{"formula": "As2Li2RbY(001) surface", "sg": "No. 6", "case": "from the bulk band edges", "xc": "ML-r2SCAN", "ionization energy [eV]": 1.7}
{"formula": "Co3HfNbV2", "sg": "No. 65", "xc": "ML-r2SCAN", "bulk modulus [GPa]": 184}